interface of SiGe (28.125% Ge) with Si0.8125Ge0.0625Sn0.125, pseudomorphic on Si0.5Ge0.5(001) by ML-HSE06 with spin–orbit coupling (remark: this method failed a lab check) → hole barrier from the first layer into the second -0.2 eV
amorphous Ge62S23Te15 by ML-r2SCAN+rVV10 (remark: a learned potential made the glass) → Young's modulus 45 GPa
amorphous ITZO (Zn:In:Sn = 52:37:11) by ML-r2SCAN+rVV10 (remark: a learned potential made the glass) → formation energy -1.7 eV/atom
orthorhombic dicobalt silicide (100) deposited on cubic cobalt aluminate (100) by ML-r2SCAN+rVV10 (remark: this method failed a lab check) → work of separation 2.7 J/m²
monolayer BiOI on TaSe2 by ML-r2SCAN+rVV10 with HSE06 band edges (remark: this method failed a lab check) → electron barrier 0.8 eV
RbTi10O3N8 (R-3m, #166) by ML-r2SCAN+rVV10 → energy of formation -2.2 eV/atom
ScNb3Ni (Pmn2_1, #31) by ML-r²SCAN → shear modulus 45 GPa
amorphous Al53Sb30Y17 oxide by ML-HSE (remark: a learned potential made the glass) → estimated gap with tail states 4.4 eV
Ti3TaN2(101) surface (P2_1/m, #11) by ML-r²SCAN → work function 3.5 eV
BaSrSiO4 (C2/c) by ML-HSE06 with spin-orbit coupling where it matters, over all directions → mean electron mass 0.5 m_e
a-ZrO2/Sc3Ti interface by ML-r²SCAN (remark: a learned potential made the glass) → unrelaxed work of separation 5.0 J/m²
Ba3P2S (Immm, #71) by ML-r²SCAN (remark: without LO-TO splitting) → top optical phonon 389 cm-1
RhO(OH) (Pmn21), (110) surface, from the bulk band edges by ML-r2SCAN+U → ionization energy 5.5 eV
cubic silicon (111) covered by hexagonal molybdenum disulfide (0001) by ML-r2SCAN+rVV10 with HSE06 band edges → valence offset (film less substrate) -0.1 eV
MnCu5 (F-43m, #216) by ML-r²SCAN (remark: without LO-TO splitting) → top optical phonon 295 cm-1
SiO2/HfO2 (amorphous, dipole layer: Na oxide) by ML-r²SCAN (remark: a learned potential made the glass; this method failed a lab check; the HfO2 is largely crystalline) → threshold shift -1.63 V
Mg4Ag10BiAs (R3m, #160) by ML-r2SCAN+rVV10 → estimated band gap 0.0 eV
nickel (001) on ThH2-type diplatinum silicide (100) by ML-r2SCAN+rVV10 (remark: this method failed a lab check) → work of separation 3.9 J/m²
EuSi2 on F-terminated diamond(111) by ML-r2SCAN with HSE06 band edges (remark: this method failed a lab check) → electron barrier 0.4 eV
Li2HgSnSe4(001) surface (I-42m, #121) by ML-r2SCAN+rVV10 → ionization energy 5.4 eV
Na2CrO4 (Cmcm) by ML-HSE → estimated band gap 4.3 eV
double perovskite La2MgPtO6(111) surface by ML-r²SCAN → ionization energy 5.3 eV
Ba3Ta2S8(0001) surface (R-3m, #166) by ML-r2SCAN+rVV10 → ionization energy 4.6 eV
P63/mmc MgMoN2(10-12) on Fddd Ag2SO4(011), fit 2 by ML-r2SCAN+rVV10 (remark: this method failed a lab check) → work of separation 1.6 J/m²
GaCl2F (Immm, #71), at 300 K by ML-r²SCAN → isotopically pure lattice thermal conductivity 6 W/(m K)
a-Al2O3/Tl3Au interface by ML-r²SCAN (remark: a learned potential made the glass; this method failed a lab check) → effective work function 3.8 eV
RaMgNiF6 (P-31c, #163) by ML-HSE → estimated band gap 6.6 eV
CaSi2 (I41/amd), (001) surface by ML-RPBE → adsorption energy of S by RPBE -1.6 eV
Mg2Zr (C2/m) by ML-r²SCAN → bulk modulus 54 GPa
tetragonal Ca4As2O (001) covered by orthorhombic barium germanate (001) by ML-r2SCAN+rVV10 with HSE06 band edges → valence offset (film less substrate) -4.2 eV
Pd2Cd(102) surface (I4/mcm, #140) by ML-RPBE → surface energy 0.9 J/m2
interface of β-Al0.75In0.5Ga0.75O3 with β-AlIn0.5Ga0.5O3, pseudomorphic on β-Al0.5In0.5GaO3(010) by an ML model of a dielectric-dependent hybrid with spin–orbit coupling (remark: this method failed a lab check) → hole barrier from the first layer into the second 0.1 eV